Estimated by a model fitted to DFT

{"compound": "Al3Sc(111)–HfSiO4(101) interface", "method": "surrogate r²SCAN+rVV10", "remark": "this method failed a lab check: a work of adhesion's change between two substrates", "interfacial work of separation [J m-2]": 1.54}
{"compound": "fcc Pt(111)/bcc Na(110) interface", "method": "surrogate r²SCAN+rVV10", "interfacial work of separation [J m-2]": 2.13}
{"compound": "orthorhombic ZrGe2(010)/fcc Rh(111) interface", "method": "surrogate r²SCAN+rVV10", "interfacial work of separation [J m-2]": 4.1}
{"compound": "trigonal Ta2C(0001)/fcc Al(110) interface", "method": "surrogate r²SCAN+rVV10", "interfacial work of separation [J m-2]": 3.86}
{"compound": "Cmcm YGe(010) on P42/mnm RuO2(101)", "method": "surrogate r²SCAN+rVV10", "interfacial work of separation [J m-2]": 3}
{"compound": "Im-3m Na(110) on I41md NbP(101)", "method": "surrogate r²SCAN+rVV10", "interfacial work of separation [J m-2]": 1.71}
{"compound": "413 MAX phase AlTi4N3(0001)/tetragonal CsN3(100) interface", "method": "surrogate r²SCAN+rVV10", "remark": "this method failed a lab check: work of separation", "interfacial work of separation [J m-2]": 1.15}
{"compound": "fcc Pt(111)/fcc Pd(110) interface", "method": "surrogate r²SCAN+rVV10", "interfacial work of separation [J m-2]": 3.41}
{"compound": "fcc Rh(100)/cubic RbF(100) interface", "method": "surrogate r²SCAN+rVV10", "remark": "this method failed a lab check: work of separation", "interfacial work of separation [J m-2]": 0.43}
{"compound": "1T-PdTe2(0001)/bcc Cr(110) interface", "method": "surrogate r²SCAN+rVV10", "interfacial work of separation [J m-2]": 2.31}
{"compound": "cubic C(100)/cubic CdS(110) interface", "method": "surrogate r²SCAN+rVV10", "interfacial work of separation [J m-2]": 2.22}
{"compound": "cubic V3Si(111)/trigonal CaI2(0001) interface", "method": "surrogate r²SCAN+rVV10", "remark": "this method failed a lab check: work of separation", "interfacial work of separation [J m-2]": 0.4}
{"compound": "trigonal NiTe2(0001)/rhombohedral Bi(01-12) interface", "method": "surrogate r²SCAN+rVV10", "interfacial work of separation [J m-2]": 0.54}
{"compound": "orthorhombic PtGe(101)/orthorhombic GdAlO3(100) interface", "method": "surrogate r²SCAN+rVV10", "remark": "this method failed a lab check: work of separation", "interfacial work of separation [J m-2]": 1.04}
{"compound": "Cmcm HfGe2(010) on Pnma Sb2Se3(100)", "method": "surrogate r²SCAN+rVV10", "remark": "this method failed a lab check: work of separation", "interfacial work of separation [J m-2]": 1.19}
{"compound": "cubic Cu3VS4(110)/cubic La2Hf2O7(110) interface", "method": "surrogate r²SCAN+rVV10", "interfacial work of separation [J m-2]": 0.77}
{"compound": "I4/mmm In(001) on Pmmn RuB2(100)", "method": "surrogate r²SCAN+rVV10", "interfacial work of separation [J m-2]": 2.01}
{"compound": "P63/mmc Mg(0001) on R-3m NaInSe2(11-20)", "method": "surrogate r²SCAN+rVV10", "remark": "this method failed a lab check: work of separation", "interfacial work of separation [J m-2]": 1.03}
{"compound": "tetragonal LaCuOS(102)/cubic KMgF3(110) interface", "method": "surrogate r²SCAN+rVV10", "interfacial work of separation [J m-2]": 0.84}
{"compound": "cubic InP(100)/cubic LaN(100) interface", "method": "surrogate r²SCAN+rVV10", "interfacial work of separation [J m-2]": 1.24}
{"compound": "cubic LaSn3(100)/cubic Mo3Ge(110) interface", "method": "surrogate r²SCAN+rVV10", "interfacial work of separation [J m-2]": 3.55}
{"compound": "cubic RhSi(110)/hexagonal Sc5Ge3(10-10) interface", "method": "surrogate r²SCAN+rVV10", "interfacial work of separation [J m-2]": 3.3}
{"compound": "cubic PdCu3(100)/α-Cr2O3(0001) interface", "method": "surrogate r²SCAN+rVV10", "remark": "this method failed a lab check: work of separation", "interfacial work of separation [J m-2]": 1.87}
{"compound": "orthorhombic PtSi(011)/trigonal AgScSe2(0001) interface", "method": "surrogate r²SCAN+rVV10", "remark": "this method failed a lab check: work of separation", "interfacial work of separation [J m-2]": 1.34}
{"compound": "Pnma TiB(101) on Pm-3n Nb3Ge(111)", "method": "surrogate r²SCAN+rVV10", "interfacial work of separation [J m-2]": 4.85}
{"compound": "tetragonal TaP(101)/fcc Al(111) interface", "method": "surrogate r²SCAN+rVV10", "interfacial work of separation [J m-2]": 2.4}
{"compound": "Im-3m K(110) on R-3m PdCoO2(01-12)", "method": "surrogate r²SCAN+rVV10", "interfacial work of separation [J m-2]": 1.23}
{"compound": "P-6m2 NbN(10-10) on Fd-3m YPt2(111)", "method": "surrogate r²SCAN+rVV10", "interfacial work of separation [J m-2]": 2.49}
{"compound": "rock-salt InTe(111)/orthorhombic VB(001) interface", "method": "surrogate r²SCAN+rVV10", "interfacial work of separation [J m-2]": 1.77}
{"compound": "body-centered tetragonal In(001)/cubic Cs2SnCl6(100) interface", "method": "surrogate r²SCAN+rVV10", "remark": "this method failed a lab check: work of separation", "interfacial work of separation [J m-2]": 0.17}
{"compound": "zircon-type ZrSiO4(100)/monoclinic Ag2SiS3(10-1) interface", "method": "surrogate r²SCAN+rVV10", "interfacial work of separation [J m-2]": 0.33}
{"compound": "fcc Cu(111)/bcc Na(100) interface", "method": "surrogate r²SCAN+rVV10", "interfacial work of separation [J m-2]": 1.21}